Crystal	Symmetry	Method	Electron density of states mass [m_e]
ordered Sn0.5Ge0.5VF4	C2/m, no. 12	ML-r2SCAN meta-GGA	1.59
Ca2InGaO5	Cmc21	ML-r2SCAN meta-GGA	0.34